| formula | space group | system | functional | result |
|---|---|---|---|---|
| SrMn2V2O8 | R-3 | - | ML-r²SCAN+U and HSE06 | birefringence 0.044 |
| BaGe(NO4)2 | C2/m | neutral O vacancy, O-rich | ML-DFT (r2SCAN) | change of net moment 0.00 μB |
| SrBeSb | P4/nmm | - | ML-r²SCAN+rVV10 | net moment 0.001 μB per atom |
| HfRhTa5 | P4/mmm | - | ML-DFT (r2SCAN) | interband ε2 (0.5 eV) 89 |